However they are worded, all statements below give machine-learned estimates of the named method's results, not calculations or measurements. Some random noise has been added.

The ML-estimated r2SCAN interfacial dopant segregation energy for substitutional Al on the Ge site where Co meets Ge(110) (remark: an idealized interface) is -1.1 eV.
The ML-estimated r2SCAN+rVV10 interfacial work of separation for Cu3Au(111)/VB(101) (CrB structure) with C at a coverage of 1/4 ML between film and substrate (remark: this method has passed no lab check, and failed one on pairs that react) is 2.6 J/m2.
ML-estimated r2SCAN predicts the interfacial work of separation (both surfaces relaxed, impurity retained by the one that binds it more strongly) for FeB-type TiB(210) covered first with a sheet density of 1.0e15 N atoms per cm² and then with NiAl(110) (remark: not checked against measurements) to be about 1.32 J/m².
Going by ML-estimated HSE06, the complex binding energy (sum of the two neutral formation energies minus that of the neutral pair) for N substituting for F and Bi occupying one F site side by side in CaF2 (Fm-3m) should be 4.04 eV.
ML-estimated HSE06 neutral complex binding energy for a defect pair in germanium with a single W atom replacing Ge next to the Al interstitial: 1.89 eV.
Density functional theory with ML-estimated r2SCAN+rVV10 puts the relaxed film-substrate work of separation for In(101) bonded to tetragonal zirconia-type HfO2(001) with 0.93 ML of Mn in between (remark: this method failed a lab check: a work of adhesion's change between two substrates) at 0.9 J/m².
Using ML-estimated HSE06, we find that the total binding energy (fully separated minus clustered, neutral charge states throughout) for a vacant site bordered by one Al and one As in substitutional positions in germanium is 2.05 eV.
The ML-estimated HSE06 data give the defect-pair binding energy (all species neutral, positive for attraction) for the nearest-neighbour configuration of the Ta_Ga substitutional defect and the H-on-N substitution in GaN as 1.2 eV.
As for the nearest-neighbour pair of Nb on the Si sublattice and the Ru_Si substitutional defect in Si, the association energy (energy released on pairing, with all species neutral) with ML-estimated HSE06 comes out at 2.07 eV.
The ML-estimated HSE06 prediction for the neutral-pair binding energy of the Si monovacancy and one Bi atom in place of a host Ge atom in adjacent positions in the SiGe lattice is 1.75 eV.
The ML-estimated HSE06 value of the full dissociation energy (cost of separating the cluster into a vacancy and individual dopants, all neutral) for a dopant-vacancy complex of composition Sb2Be2V in Ge is about 4.76 eV.
Checked the ML-estimated r2SCAN best-site segregation energy (interface minus semiconductor interior) for interstitial Sc at an interface site in the LuSi (CrB type)/SiGe(001) stack (remark: an idealized interface) and got -1.4 eV.
We report the ML-estimated r2SCAN+rVV10 interfacial work of separation (both surfaces relaxed, impurity retained by the one that binds it more strongly) for the Pd(111)/wurtzite-type ZnO(10-10) junction incorporating S at a coverage of 0.47 ML (remark: this method failed a lab check: a work of adhesion's change between two substrates) as about 0.7 J/m².
The ML-estimated r2SCAN functional places the film-substrate work of separation (including relaxation, with the impurity remaining on the surface where it is more stable) for the Ir(001)/RuB2(110) (ruthenium diboride structure) interface with Cl at 0.33 monolayer coverage (remark: not checked against measurements) at 0.55 J/m2.
In this work, the solute segregation energy (energy with the dopant at its preferred interface site less that with it in the semiconductor) for an extra Pt atom between lattice sites in the interfacial region of Ti5Si3/Ge(110) (remark: an idealized interface) at the ML-estimated r2SCAN level is about -2.4 eV.
